Machine-learning estimates, not calculations

{"compound": "cubic TiC(100)/cubic AgSbF6(100) interface", "method": "ML-estimated r2SCAN+rVV10", "remark": "this method failed a lab check: work of separation", "work of separation [J/m^2]": 1.6}
{"compound": "TiSi2(001) (Cmcm)/rhombohedral PtTe(0001) interface", "method": "ML-estimated r2SCAN+rVV10", "work of separation [J/m^2]": 1}
{"compound": "ε-Ni3N(0001)/cubic SnTe(111) interface", "method": "ML-estimated r2SCAN+rVV10", "remark": "this method failed a lab check: work of separation", "work of separation [J/m^2]": 1.7}
{"compound": "β-Co(111)/cubic GaSb(100) interface", "method": "ML-estimated r2SCAN+rVV10", "remark": "this method failed a lab check: work of separation", "work of separation [J/m^2]": 2.2}
{"compound": "monoclinic LaNbO4(010)/orthorhombic HfGeTe4(010) interface", "method": "ML-estimated r2SCAN+rVV10", "work of separation [J/m^2]": 0.3}
{"compound": "orthorhombic YGe(010)/ε-GaSe(0001) interface", "method": "ML-estimated r2SCAN+rVV10", "remark": "this method failed a lab check: work of separation", "work of separation [J/m^2]": 0.8}
{"compound": "Fm-3m Rh2P(111) on Im-3m W(111)", "method": "ML-estimated r2SCAN+rVV10", "work of separation [J/m^2]": 4.6}
{"compound": "hexagonal CdS(11-20)/monoclinic La2SiO5(100) interface", "method": "ML-estimated r2SCAN+rVV10", "work of separation [J/m^2]": 0.8}
{"compound": "cubic RuS2(100)/tetragonal AgAuF4(100) interface", "method": "ML-estimated r2SCAN+rVV10", "work of separation [J/m^2]": 0.9}
{"compound": "Fd-3m La2Zr2O7(110) on I-42d ZnSiAs2(110)", "method": "ML-estimated r2SCAN+rVV10", "work of separation [J/m^2]": 0.9}
{"compound": "P2/c ZnWO4(110) on P42/mnm GeO2(100)", "method": "ML-estimated r2SCAN+rVV10", "work of separation [J/m^2]": 0.8}
{"compound": "Cu3Au(111) on Mo5Si3(101) (W5Si3 structure)", "method": "ML-estimated r2SCAN+rVV10", "remark": "this method has passed no lab check, and failed one on pairs that react", "work of separation [J/m^2]": 3.3}
{"compound": "Rh(001) on top of scheelite-structured CaMoO4(001)", "method": "ML-estimated r2SCAN+rVV10", "remark": "this method failed a lab check: a work of adhesion's change between two substrates", "work of separation [J/m^2]": 1.2}
{"compound": "cubic CuI(111)B/trigonal BaMg2Sb2(0001) interface", "method": "ML-estimated r2SCAN+rVV10", "work of separation [J/m^2]": 0.6}
{"compound": "tetragonal TiH2(101)/tetragonal Bi2O2Se(112) interface", "method": "ML-estimated r2SCAN+rVV10", "remark": "this method failed a lab check: work of separation", "work of separation [J/m^2]": 1.3}
{"compound": "Cmcm Pd3S(111) on F-43m NiMnSb(111)", "method": "ML-estimated r2SCAN+rVV10", "work of separation [J/m^2]": 3.4}
{"compound": "P63/mmc Nb2GaC(0001) on P63/mcm Nb5N6(0001)", "method": "ML-estimated r2SCAN+rVV10", "work of separation [J/m^2]": 2.6}
{"compound": "CsCl-type TbMg(100)/cubic ZrRu(100) interface", "method": "ML-estimated r2SCAN+rVV10", "work of separation [J/m^2]": 3.7}
{"compound": "rhombohedral Ge4As2Te7(0001)/cubic NaBr(110) interface", "method": "ML-estimated r2SCAN+rVV10", "work of separation [J/m^2]": 0.2}
{"compound": "P6/mmm CoSn(20-21) on P-31m Ta2N(0001)", "method": "ML-estimated r2SCAN+rVV10", "work of separation [J/m^2]": 4.2}
{"compound": "cubic V3Ge(110)/body-centered cubic Ta(110) interface", "method": "ML-estimated r2SCAN+rVV10", "work of separation [J/m^2]": 5.2}
{"compound": "tetragonal Ta2Ni(110)/cubic RuAl(100) interface", "method": "ML-estimated r2SCAN+rVV10", "work of separation [J/m^2]": 6.9}
{"compound": "orthorhombic CaSnO3(010)/monoclinic Pb2O3(10-1) interface", "method": "ML-estimated r2SCAN+rVV10", "work of separation [J/m^2]": 1.3}
{"compound": "cubic SrTl(100)/tetragonal Cu2CdSnS4(001) interface", "method": "ML-estimated r2SCAN+rVV10", "remark": "this method failed a lab check: work of separation", "work of separation [J/m^2]": 2.4}
{"compound": "cubic HfRu(111)/orthorhombic HfTe5(010) interface", "method": "ML-estimated r2SCAN+rVV10", "work of separation [J/m^2]": 2.1}
{"compound": "rhombohedral As(0001)/cubic AlP(111)A interface", "method": "ML-estimated r2SCAN+rVV10", "remark": "this method failed a lab check: work of separation", "work of separation [J/m^2]": 1}
{"compound": "t-HfO2(001)/cubic CsAu(110) interface", "method": "ML-estimated r2SCAN+rVV10", "work of separation [J/m^2]": 0.6}
{"compound": "C2/c Cu6Sn5(100) on I41/amd CaCrO4(101)", "method": "ML-estimated r2SCAN+rVV10", "remark": "this method failed a lab check: work of separation", "work of separation [J/m^2]": 0.8}
{"compound": "orthorhombic AuSn4(110)/B1 ThSe(100) interface", "method": "ML-estimated r2SCAN+rVV10", "work of separation [J/m^2]": 1.7}
{"compound": "cubic InP(111)A/cubic Rb2O(111) interface", "method": "ML-estimated r2SCAN+rVV10", "work of separation [J/m^2]": 0.4}
{"compound": "tetragonal CdZnTe2(100) [zincblende (110)]/orthorhombic PtGeSe(010) interface", "method": "ML-estimated r2SCAN+rVV10", "work of separation [J/m^2]": 0.6}
{"compound": "tetragonal CdSiAs2(101)/orthorhombic PtGeSe(010) interface", "method": "ML-estimated r2SCAN+rVV10", "work of separation [J/m^2]": 0.5}